# Approximate values from a learned model for real and hypothetical materials

At the ML model of a learned potential level, a-Si–Sc–Y–Al–O (15.5 at.% Si, 10 at.% Sc, 7.7 at.% Y, 3.7 at.% Al and 63.1 at.% O) shows a density of 3.4 g/cm³.
At the ML-DFT-r2SCAN level, ZrZn/β-Ga₂O₃ (2̄01) shows an interface energy of -3.2 J/m².
According to ML-DFT-HSE06, Th2S3F2 (Ia-3d) has a predicted band gap of 2.6 eV.
At the ML-DFT-HSE06 level, ZnInScO₄ (Imma) shows an electronic permittivity of 3.8.
At the ML-HSE06 with spin–orbit coupling level, the InₓGa₁₋ₓAs (x = 0.625)/Al₀.₈₇₅Ga₀.₁₂₅As₀.₆₈₇₅Sb₀.₃₁₂₅ interface, (001) orientation, at the in-plane lattice constant of InAs₀.₂₅P₀.₇₅ (remark: this method failed a lab check) shows an electron barrier from the first layer into the second of 0.9 eV.
At the ML-DFT-r2SCAN level, the (103) surface of Ir2AgSi7 (I4/mmm) shows a work function of 4.7 eV.
According to ML-r2SCAN, quasi-harmonic to first order, Na6Ni3Rh4PbS11 (P21/c) has a mean linear thermal expansion at 300 K by r2SCAN of 17 10⁻⁶/K.
According to ML-DFT-r2SCAN, amorphous SiO2/HfO2 with an oxide layer of 75% Y and 25% Be (remark: a learned potential made the glass; this method failed a lab check; the HfO2 is largely crystalline) has a threshold shift of -0.30 V.